Surrogate-model predictions

{"formula": "I41/amd Sn(100) on P42/mnm NiF2(100)", "xc": "ML-estimated r²SCAN+rVV10", "remark": "this method failed a lab check: work of separation", "work of separation [J/m²]": 0.46}
{"formula": "hexagonal hafnium(0001)/hexagonal Ba₄Ta₂O₉(0001) junction", "xc": "ML-estimated r²SCAN+rVV10", "remark": "this method failed a lab check: work of separation", "work of separation [J/m²]": 1.27}
{"formula": "tetragonal tungsten trioxide (001)/cubic zinc sulfide (100) junction", "xc": "ML-estimated r²SCAN+rVV10", "work of separation [J/m²]": 1.1}
{"formula": "tetragonal molybdenum disilicide (101)/rhombohedral RbLuS₂(101̄4) junction", "xc": "ML-estimated r²SCAN+rVV10", "remark": "this method failed a lab check: work of separation", "work of separation [J/m²]": 0.7}
{"formula": "I41md NbP(001) on Cmcm Pd3Te2(110)", "xc": "ML-estimated r²SCAN+rVV10", "work of separation [J/m²]": 3.56}
{"formula": "orthorhombic platinum monogermanide (001)/bcc radium(100) junction", "xc": "ML-estimated r²SCAN+rVV10", "work of separation [J/m²]": 1.82}
{"formula": "Fd-3m ScNi2(100) on I4/mcm Mo5Ge3(100)", "xc": "ML-estimated r²SCAN+rVV10", "work of separation [J/m²]": 3.12}
{"formula": "orthorhombic yttrium monosilicide (001)/tetragonal tin(100) junction", "xc": "ML-estimated r²SCAN+rVV10", "work of separation [J/m²]": 1.51}
{"formula": "tetragonal titanium hydride (101)/trigonal tantalum hemicarbide (0001) junction", "xc": "ML-estimated r²SCAN+rVV10", "work of separation [J/m²]": 4.45}
{"formula": "hexagonal Mo₂GaC(101̄2)/orthorhombic ruthenium diboride (100) junction", "xc": "ML-estimated r²SCAN+rVV10", "work of separation [J/m²]": 3.1}
{"formula": "Pnma CaZrO3(010) on F-43m ZnS(110)", "xc": "ML-estimated r²SCAN+rVV10", "work of separation [J/m²]": 1.06}
{"formula": "rock-salt protactinium nitride (111)/cubic niobium-germanium(111) junction", "xc": "ML-estimated r²SCAN+rVV10", "work of separation [J/m²]": 3.56}
{"formula": "lithium(110) deposited on scandium disilicate (110) (thortveitite structure)", "xc": "ML-estimated r²SCAN+rVV10", "remark": "this method failed a lab check: a work of adhesion's change between two substrates", "work of separation [J/m²]": 1.08}
{"formula": "Cmme Pb2OClF(010) on Fm-3m CsF(100)", "xc": "ML-estimated r²SCAN+rVV10", "work of separation [J/m²]": 0.17}
{"formula": "L12 ScRh₃(110)/palmierite-type strontium orthovanadate (011̄2) junction", "xc": "ML-estimated r²SCAN+rVV10", "remark": "this method failed a lab check: work of separation", "work of separation [J/m²]": 1.54}
{"formula": "B₂₇-TiB(210)/tetragonal Mo₃B₂(110) junction", "xc": "ML-estimated r²SCAN+rVV10", "work of separation [J/m²]": 5.24}
{"formula": "I4/mmm In(110) on Pnma FeB(110)", "xc": "ML-estimated r²SCAN+rVV10", "work of separation [J/m²]": 1.7}
{"formula": "Pm-3m NiAl(110) on I4/mcm W2B(211)", "xc": "ML-estimated r²SCAN+rVV10", "work of separation [J/m²]": 4.33}
{"formula": "hexagonal holmium(101̄0)/cementite-type Cr₃C(001) junction", "xc": "ML-estimated r²SCAN+rVV10", "work of separation [J/m²]": 3.94}
{"formula": "cubic ScAuSn(110)/cubic copper(I) chloride (110) junction", "xc": "ML-estimated r²SCAN+rVV10", "work of separation [J/m²]": 1.22}
{"formula": "I4/m Ti5Te4(110) on Pm-3m TiTc(110)", "xc": "ML-estimated r²SCAN+rVV10", "work of separation [J/m²]": 2.17}
{"formula": "I4/mcm Zr2Si(211) on Pm-3n V3Sb(110)", "xc": "ML-estimated r²SCAN+rVV10", "work of separation [J/m²]": 4.17}
{"formula": "I4/m Ti5Te4(110) on P63/mmc Ti3Al(10-10)", "xc": "ML-estimated r²SCAN+rVV10", "work of separation [J/m²]": 2.37}
{"formula": "fcc thorium(100)/PbFCl-type barium hydride chloride (001) junction", "xc": "ML-estimated r²SCAN+rVV10", "remark": "this method failed a lab check: work of separation", "work of separation [J/m²]": 0.46}